orthorhombic Ca2Al5Zn5 [Pmmm, no. 47], neutral Ca vacancy, Ca-rich by ML-DFT (r2SCAN) -> formation energy 2.3 eV
orthorhombic Sr6Sn4GeTe11 [Cmmm, no. 65], native Ge interstitial by ML-r2SCAN with HSE06 band edges (remark: further charges may be stable) -> transition level above valence band (+1/0) 0.6 eV
Ca solute in Cu at 650 K by ML-DFT (r2SCAN) -> free energy of segregation to grain boundaries -1.4 eV
trigonal YAlSi2 [P-3m1, no. 164], neutral Y vacancy, Y-rich by ML-DFT (r2SCAN) -> formation energy 3.6 eV